Estimates, from a fitted model

# ML-estimated hardness H [GPa]
AuCuSrPdPt is 3.71
Sr$_3$Sm$_3$Ag$_5$HgS$_{11}$ is 2.12
Ti0.79Zr0.21Y2 is 1.25
NbMnIrAl is 10.6
Nb$_2$SnN is 3.77
YbTaIn$_2$Sn$_2$O$_{11}$ is 10.8